Rough figures, taken from calculations and perturbed at random

approximate HSE06 gives Al substituting for Si paired with Mg substituting for Si in alpha-quartz SiO₂ (space group #154) (remark: the host may rearrange around Al_Si–Mg_Si(0)) an E_CBM - E(0/−1) of 5.67 eV.
approximate r2SCAN gives Co diffusing interstitially in orthorhombic YF₃ (space group #62) (neutral, unpaired electrons: 1) a migration energy along [0 1 0] of 0 eV.
approximate HSE06 gives La substituting for Hf paired with an interstitial H atom in ordered Hf₀.₅Zr₀.₅O₂ (space group #7) (ordered mixed crystal) a binding energy (La(Hf)′ + Hᵢ′ ⇌ (La(Hf)–Hᵢ)′′, isolated defects minus complex) of 0.45 eV.
approximate HSE06 predicts that Al on Si's site next to B on Si's site in 3C-SiC (space group F-43m) has a binding energy (Al(Si)′ + B(Si)× ⇌ (Al(Si)–B(Si))′, isolated defects minus complex) of 0.6 eV.
approximate HSE06 gives Mg on Hf's site next to Y on Hf's site in monoclinic HfO2 (space group P21/c) (remark: the host may rearrange around Mg_Hf–Y_Hf(+1)) an E(+1/0) - E_VBM of 0.97 eV.
approximate r2SCAN predicts that diffusion of the N(O)-V(O) complex in rocksalt MgO (space group #225) (-1 charge state) has a migration barrier for 3D percolation of 5.44 eV.
approximate HSE06 predicts that In substituting for Ga paired with Mn substituting for Ga in wurtzite GaN (space group #186) has an E_CBM - E(+2/+1) of 2.8 eV.
approximate HSE06 gives Ca substituting for Al paired with Zr substituting for Al in 2H-AlN a binding energy (neutral defects, isolated defects minus complex) of 3.63 eV.